Estimated by a model fitted to DFT

Within surrogate r2SCAN+rVV10, Al(001) on SrMoO4(001) (scheelite structure) (remark: this method failed a lab check: a work of adhesion's change between two substrates) is found to have an ideal work of separation of 0.58 J m-2. P21/m Pt6Si5(001) on P4/mmm FePt(100) was studied in surrogate r2SCAN+rVV10, where its ideal work of separation equals 4 J m-2. cubic GaAs(100) deposited on tetragonal SnF4(001) was studied in surrogate r2SCAN+rVV10, where its ideal work of separation equals 1.03 J m-2. Within surrogate r2SCAN+rVV10, P-4m2 AlInP2(112) [zincblende (110)] on R-3m RbTbSe2(10-11) is found to have an ideal work of separation of 0.41 J m-2. tetragonal YSi2(103) deposited on fluorite-type HgF2(100) was studied in surrogate r2SCAN+rVV10 (remark: this method failed a lab check: work of separation), where its ideal work of separation equals 2.81 J m-2. Within surrogate r2SCAN+rVV10, orthorhombic BaPd(010) deposited on cubic ScAs(100) is found to have an ideal work of separation of 0.83 J m-2. Within surrogate r2SCAN+rVV10, hexagonal TaB2(0001) deposited on cubic CuBr(111)A (remark: this method failed a lab check: work of separation) is found to have an ideal work of separation of 1.58 J m-2. cubic YPd3(111) deposited on fcc Au(100) was studied in surrogate r2SCAN+rVV10, where its ideal work of separation equals 2.93 J m-2. R-3c Zr3O(0001) on Fd-3m Mg2GeO4(111) was studied in surrogate r2SCAN+rVV10 (remark: this method failed a lab check: work of separation), where its ideal work of separation equals 4.47 J m-2. Within surrogate r2SCAN+rVV10, tetragonal MnIr(110) deposited on TaN(10-11) [P-62m] is found to have an ideal work of separation of 3.58 J m-2. Cmcm YSi(010) on I4/mcm Fe2B(211) was studied in surrogate r2SCAN+rVV10, where its ideal work of separation equals 2.37 J m-2. Within surrogate r2SCAN+rVV10, Pm-3m LaZn(100) on Ia-3 Pr2O3(100) (remark: this method failed a lab check: work of separation) is found to have an ideal work of separation of 1.63 J m-2. Within surrogate r2SCAN+rVV10, fcc Rh(111) deposited on 1T'-MoTe2(001) is found to have an ideal work of separation of 1.8 J m-2. Within surrogate r2SCAN+rVV10, tetragonal PdHg(101) deposited on hexagonal YCu5(10-10) is found to have an ideal work of separation of 2.67 J m-2. Within surrogate r2SCAN+rVV10, P63mc CdSe(10-10) on Cmc21 Ag2GeS3(100) is found to have an ideal work of separation of 0.37 J m-2. hexagonal Co(0001) deposited on tetragonal HfH2(112) was studied in surrogate r2SCAN+rVV10, where its ideal work of separation equals 3.21 J m-2. Within surrogate r2SCAN+rVV10, tetragonal FeNi(001) deposited on cubic YP(100) is found to have an ideal work of separation of 2.3 J m-2. cubic FeSi(100) deposited on cubic TiPtGe(100) was studied in surrogate r2SCAN+rVV10, where its ideal work of separation equals 3.63 J m-2. Within surrogate r2SCAN+rVV10, orthorhombic NbB(111) deposited on bcc W(100) is found to have an ideal work of separation of 5.82 J m-2. orthorhombic P2O5(100) deposited on cubic NaCl(110) was studied in surrogate r2SCAN+rVV10, where its ideal work of separation equals 0.25 J m-2. Within surrogate r2SCAN+rVV10, rhombohedral Sb(0001) deposited on cubic Cu3Au(110) is found to have an ideal work of separation of 1.31 J m-2. Within surrogate r2SCAN+rVV10, Fm-3m Ir(110) on Pnma GeSe(100) (remark: this method failed a lab check: work of separation) is found to have an ideal work of separation of 2.78 J m-2. Within surrogate r2SCAN+rVV10, hexagonal WSe2(0001) deposited on cubic Rb2S(111) is found to have an ideal work of separation of 0.22 J m-2. orthorhombic Ag2GeS3(100) deposited on cubic Ge(110) was studied in surrogate r2SCAN+rVV10, where its ideal work of separation equals 0.73 J m-2.